Estimates, from a fitted model

Columns: ML-estimated bandgap [eV]; ML-estimated volume per atom [Å³]; ML-estimated Debye temperature θ_D [kelvin]; ML-estimated bulk modulus [GPa]
FeAlZn₂O₅ | 2.39, 10.5, 560, 170
BaLaS₃Ag [Cmcm] | 2.69, 26, 240, 51
LiFeBr₄ | 2.19, 27, 160, 15.4
Sr₁.₅₂La₀.₄₈FeSbO₆ | 2.10, 12.9, 480, 155
Cs₉Bi₁₃S₂₄ | 1.31, 31, 160, 25.7
CrTl4Se4 | 0.97, 28, 110, 21.1
Sr2Cr2.82Al0.18V2O2 | 0.31, 15.8, 370, 98
LaLiSiSe₄ | 2.77, 25, 230, 38.1